# ML estimates for materials that may not exist

ML-DFT (r2SCAN) gives amorphous SiO2/HfO2 with an oxide layer of 75% Ag and 25% Zr (remark: a learned potential made the glass; this method failed a lab check; the HfO2 is largely crystalline) a threshold voltage shift of -0.84 V.
ML-DFT (r2SCAN) predicts that LiKZnTe2 (C2/m) has an electron band mass of 0.25 m₀.